Estimated by a model fitted to DFT

* wurtzite ZnO, substitutional F on the O site paired with the Zr_Zn substitutional defect at nearest-neighbour distance: ML-estimated HSE06 binding energy of the pair in charge state +1 -0.73 eV
* rutile (TiO2), Mg on Ti's site next to Sb on Ti's site: ML-predicted HSE06 neutral-state association energy 2.68 eV